Estimated by a model fitted to DFT

diamond, O on C's site next to interstitial Mn by surrogate HSE06 (remark: shallow levels aren't counted) -> ε(+2/+1) measured down from the conduction band edge 5.15 eV
beta-Ga2O3 in C2/m, complex of tantalum in place of one gallium atom and tungsten replacing a gallium atom by ML-estimated HSE06 (remark: shallow levels aren't counted) -> ε(+1/0) measured down from the conduction band edge 0.3 eV
α-quartz SiO2 in P3221, Re on Si's site next to interstitial F by estimated HSE06 (remark: shallow levels aren't counted) -> distance of the +1/0 level below the conduction band 5.15 eV
wurtzite GaN, complex of interstitial Cl and a single H interstitial at nearest-neighbour separation by ML-HSE06 (remark: shallow levels aren't counted) -> transition level below conduction band (+1/0) 1.37 eV